Estimated by a model fitted to DFT

ML-estimated hybrid DFT (HSE06) gives a complex of a substitutional gallium impurity at the zirconium site and a vacant zirconium site in monoclinic zirconium oxide (remark: shallow levels aren't counted) a (+/0) level relative to the valence band maximum of 0.7 eV.

surrogate DFT (r2SCAN) gives Mo migration by the interstitial mechanism in SnO (P4/nmm) (tetragonal, charge +4) a migration barrier of 1.25 eV.

ML-predicted hybrid DFT (HSE06) gives a complex of a substitutional strontium impurity at the hafnium site and a substitutional titanium impurity at the zirconium site in ordered Hf0.5Zr0.5O2 (Pc, monoclinic) (ordered alloy) an Eb (neutral pair from neutral constituents, energy cost of separating the pair) of 0.61 eV.

estimated hybrid DFT (HSE06) gives a complex of a substitutional copper impurity at the gallium site and a substitutional zinc impurity at the gallium site in zinc-blende gallium(III) phosphide (F-43m, cubic) an Eb (Cu_Ga^- + Zn_Ga^- → (Cu_Ga–Zn_Ga)^2-, energy cost of separating the pair) of -0.2 eV.

ML-predicted hybrid DFT (HSE06) predicts that a complex of a substitutional magnesium impurity at the tin site and a vacant tin site in rutile stannic oxide (remark: shallow levels aren't counted) has a (-/2-) level relative to the valence band maximum of 1.79 eV.

ML-hybrid DFT (HSE06) predicts that a complex of a substitutional arsenic impurity at the nitrogen site and a substitutional lanthanum impurity at the aluminum site in wurtzite aluminium nitride (P6_3mc, hexagonal) has an Eb (As_N^0 + La_Al^0 → (As_N–La_Al)^0, energy cost of separating the pair) of -0.07 eV.

ML-hybrid DFT (HSE06) predicts that Si on C's site next to interstitial Fe in 4H-SiC (P63mc) (remark: shallow levels aren't counted) has a (+/0) level relative to the valence band maximum of 2.32 eV.

surrogate hybrid DFT (HSE06) predicts that a complex of a substitutional copper impurity at the molybdenum site and a substitutional titanium impurity at the molybdenum site in 2H-molybdenum(IV) sulfide has an Eb (neutral pair from neutral constituents, energy cost of separating the pair) of 0.43 eV.

surrogate DFT (r2SCAN) predicts that nitrogen hopping between interstitial positions in wurtzite zinc(II) oxide (q = +3) has a migration barrier of 1.46 eV.

ML-predicted hybrid DFT (HSE06) predicts that scandium-vacancy-assisted migration of scandium-site tungsten in bixbyite scandium(III) oxide (q = -2) has a migration barrier of 3.21 eV.

ML-hybrid DFT (HSE06) gives Ag on Hf's site next to Te on O's site in HfO2 (Pca21) (remark: shallow levels aren't counted) a (-/3-) level relative to the valence band maximum of 2.7 eV.

ML-hybrid DFT (HSE06) predicts that a complex of a substitutional arsenic impurity at the gallium site and a substitutional nitrogen impurity at the oxygen site in monoclinic gallia has an Eb (n-type limit, EF = Ec, energy cost of separating the pair) of 0.3 eV.

ML-estimated hybrid DFT (HSE06) predicts that a complex of a substitutional lithium impurity at the magnesium site and the nickel interstitial in MgO (magnesia) (Fm-3m, cubic) has an Eb (Li_Mg^- + Ni_i^3+ → (Li_Mg–Ni_i)^2+, energy cost of separating the pair) of 2.03 eV.

ML-hybrid DFT (HSE06) gives a complex of a substitutional indium impurity at the aluminum site and a substitutional yttrium impurity at the aluminum site in alpha-aluminium oxide an Eb (neutral pair from neutral constituents, energy cost of separating the pair) of 0.05 eV.

ML-hybrid DFT (HSE06) predicts that a complex of a substitutional silver impurity at the indium site and a substitutional sulfur impurity at the oxygen site in bixbyite indium sesquioxide has an Eb (neutral pair from neutral constituents, energy cost of separating the pair) of 2.86 eV.

estimated hybrid DFT (HSE06) predicts that a complex of a substitutional tungsten impurity at the silicon site and the hydrogen interstitial in zinc-blende Si0.5Ge0.5 (ordered alloy) (remark: shallow levels aren't counted) has a (+/0) level relative to the valence band maximum of 0.58 eV.

estimated hybrid DFT (HSE06) predicts that a complex of a substitutional aluminum impurity at the gallium site and the vanadium interstitial in alpha-gallium(III) nitride (remark: shallow levels aren't counted) has a (2+/+) level relative to the valence band maximum of 2.11 eV.

ML-estimated hybrid DFT (HSE06) gives a complex of a substitutional magnesium impurity at the cadmium site and the oxygen interstitial in zinc-blende cadmium(II) telluride (F-43m, cubic) an Eb (EF = Ev + Eg/2, energy cost of separating the pair) of 0.3 eV.

estimated hybrid DFT (HSE06) predicts that a complex of a substitutional tantalum impurity at the titanium site and the fluorine interstitial in anatase titania (I4_1/amd, tetragonal) has an Eb (Fermi level at the host's own trapped hole's level, energy cost of separating the pair) of -0.12 eV.

ML-estimated DFT (r2SCAN) gives cobalt-vacancy-assisted migration of cobalt-site phosphorus in fluorite-type cobalt disilicide a migration barrier of 2.88 eV.

ML-hybrid DFT (HSE06) predicts that a complex of a substitutional carbon impurity at the germanium site and a vacant oxygen site in α-quartz germanium oxide (P3_121, trigonal) has an Eb (C_Ge^0 + Va_O^0 → (C_Ge–Va_O)^0, energy cost of separating the pair) of 0.21 eV.

ML-estimated hybrid DFT (HSE06) gives bromine hopping between interstitial positions in zinc-blende aluminium arsenide (q = +1) a migration barrier of 1.39 eV.

ML-predicted hybrid DFT (HSE06) gives Al on Ga's site next to B on Ga's site in zinc-blende GaAs (F-43m) an Eb (Al_Ga^0 + B_Ga^0 → (Al_Ga–B_Ga)^0, energy cost of separating the pair) of -0.02 eV.

ML-hybrid DFT (HSE06) predicts that a complex of the manganese interstitial and the vanadium interstitial in diamond cubic elemental silicon has an Eb (p-type limit, EF = Ev, energy cost of separating the pair) of -0.2 eV.